amorphous Ta–Hf–Y–O (15.7 at.% Ta, 8.3 at.% Hf, 8 at.% Y and 67.9 at.% O) / ML-r²SCAN+rVV10 (remark: a learned potential made the glass) / elastic modulus (E): 112 GPa
TaOSCl7 in Pnma / ML-r²SCAN / compression modulus: 8.7 GPa
CaNi(SO4)2 in P-1 / ML-r²SCAN+U (remark: without LO-TO splitting) / highest-frequency Γ mode without LO–TO splitting: 1233 cm⁻¹
BaO in P6_3/mmc, F(O), at the allowed chemical potentials that minimize its formation energy / ML-r²SCAN with HSE06 band edges (remark: further charges may be stable) / formation energy ΔEf with the Fermi level at the center of the bandgap: -0.97 eV
Li2Ni3Te3Pd in P2_1/m, (001) facet / ML-r²SCAN / WF: 3.82 eV
Pt3Ir in Pm-3m / ML-r²SCAN / compression modulus: 291 GPa
BaCa2S3 in Immm / ML-r²SCAN / electron band mass: 0.45 m_e
Mg9B2Te21Pd4 in Cmmm / ML-r²SCAN+rVV10 / modulus of rigidity (G): 18.0 GPa
Sr2Gd3Bi4B3O18 in Pm, (101) facet / ML-r²SCAN / surface formation energy: 0.74 J/m2
Pd6Pt2Al in P4_2/mnm / ML-r²SCAN / compression modulus: 202 GPa
F-43m BN(110) on I4/mcm RbN3(112) / ML-r²SCAN+rVV10 with HSE06 band edges / valence band step from the substrate to the film: 0.14 eV
Al4AgRh2Au in P2_12_12 / ML-r²SCAN / Drude plasma energy ħΩ_p: 5.17 eV